# Values estimated by a neural network (not first-principles results)

## monoclinic Zn2CdTe3 (Cc)
ML-DD-r2SCANH with spin-orbit coupling results
predicted band gap: 2.0 eV

## (1 0 -1)-oriented monoclinic VBaO4 surface (P21/c), from the bulk band edges
ML-r2SCAN+U results
ionization energy: 6.8 eV